Estimates, from a fitted model

# ML-estimated energy gap [eV]; ML-estimated bulk modulus [GPa]; ML-estimated coefficient of linear thermal expansion [10⁻⁶/K]
Ga0.2In0.8Sb 0.24, 48.6, 5.8
Pb2Bi2Te2Se3 0.26, 43.6, 16
R3c Ag2SrSnSe4 1.28, 36.5, 16
ZnW0.08Mo0.92O4 3.63, 85, 8.0
LaBi0.94Nb0.06Se2O 0.67, 61, 15
Ga4.04As21.96O38 3.98, 30.5, 22
Ca2BiAs0.6P0.4O6 3.60, 74, 11
Fm-3m Pb0.85Mg0.15Se 0.49, 51, 19
Sn0.02P0.98 1.00, 23.3, 11
TiO1.9Se0.1 2.36, 172, 8
CsAgGe2S4 2.49, 20.9, 20
P-1 KMnH4Br3O2 4.85, 17.5, 28
Gd0.7Er1.3CdS4 2.53, 72, 7.2
Ba2Cd5Ge2Se9S2 2.25, 37.2, 10
Sn0.97Si0.03CdGeSe4 1.60, 30.6, 13
LaInCu2O5 1.81, 126, 13
Ca2Sn3S7 1.54, 45.1, 14
Ca2MgN2 2.44, 86, 13
Hf0.2Ti0.8Se2 0.09, 40.0, 16
Ba3GeI0.05Br1.95 0.98, 24.9, 22
Gd4BAsS9 2.36, 66, 12
Ge0.1Pb0.54Se0.9S0.46 1.11, 31.2, 17
Cs2P2Se6 2.13, 10.9, 31
Al0.8Ga0.2N 5.32, 204, 4.1
EuHg3Br9 2.82, 16.8, 27
CaCuSF 3.23, 81, 17
NaYTe2O6 3.88, 40.5, 17
GeP0.2V3.8O8 0.95, 172, 10
Al0.27Ga2.73Fe 0.39, 101, 14
Li2Tl2SnS4 2.32, 25.9, 17
Sr4LuGe2SbO12 4.47, 133, 9
Li8ZrSe6 2.37, 36.3, 25